Machine-learning estimates, not calculations

With surrogate r²SCAN+rVV10, we obtain for the interface between Zr(0001) and BeO(10−10) (remark: this method failed a lab check: a work of adhesion's change between two substrates) an interfacial work of separation of 1.24 J/m2.

Calculations on the interface between Rh(001) and YSi(010) with surrogate r²SCAN+rVV10 (remark: this method has passed no lab check, and failed one on pairs that react) yield an interfacial work of separation of 3.67 J/m2.

Calculations on Ti₃InN(100) on a Ga₂Te₅(121) substrate with surrogate r²SCAN+rVV10 (remark: this method failed a lab check: work of separation) yield an interfacial work of separation of 2.56 J/m2.

Calculations on Nb₂₁S₈(100) on a Nb₃S₄(11-20) substrate with surrogate r²SCAN+rVV10 yield an interfacial work of separation of 2.18 J/m2.

With surrogate r²SCAN+rVV10, we obtain for LaSn₃(100) on a NaRhO₂(10-14) substrate (remark: this method failed a lab check: work of separation) an interfacial work of separation of 1.9 J/m2.

With surrogate r²SCAN+rVV10, we obtain for CuSe₂(101) on a t-ZrO₂(101) substrate (remark: this method failed a lab check: work of separation) an interfacial work of separation of 0.44 J/m2.

Calculations on CuSe₂(010) on a SmSF(001) substrate with surrogate r²SCAN+rVV10 (remark: this method failed a lab check: work of separation) yield an interfacial work of separation of 0.39 J/m2.

Calculations on TaGe₂(10-10) on a NdCd(100) substrate with surrogate r²SCAN+rVV10 yield an interfacial work of separation of 2.96 J/m2.

With surrogate r²SCAN+rVV10, we obtain for Mo₃Si(100) on a SrO(100) substrate (remark: this method failed a lab check: work of separation) an interfacial work of separation of 1.34 J/m2.

With surrogate r²SCAN+rVV10, we obtain for Cmc21 Mg2PN3(100) on F-43m CdSe(110) an interfacial work of separation of 0.6 J/m2.

With surrogate r²SCAN+rVV10, we obtain for P-3m1 HfTe2(0001) on P213 CoSi(111) an interfacial work of separation of 1.23 J/m2.

With surrogate r²SCAN+rVV10, we obtain for Pt₃Te₄(0001) on a TeO₂(110) substrate (remark: this method failed a lab check: work of separation) an interfacial work of separation of 0.22 J/m2.

With surrogate r²SCAN+rVV10, we obtain for Ti(0001) on a BiCuS₂(001) substrate (remark: this method failed a lab check: work of separation) an interfacial work of separation of 3.59 J/m2.

With surrogate r²SCAN+rVV10, we obtain for BaAg₅(10-10) on a Dy(10-11) substrate an interfacial work of separation of 2.18 J/m2.

Calculations on Cu₃Ge(100) on an AlTi₄N₃(0001) substrate with surrogate r²SCAN+rVV10 yield an interfacial work of separation of 4.12 J/m2.

With surrogate r²SCAN+rVV10, we obtain for Fm-3m K2PtCl6(111) on P-3m1 MgO2H2(0001) an interfacial work of separation of 0.36 J/m2.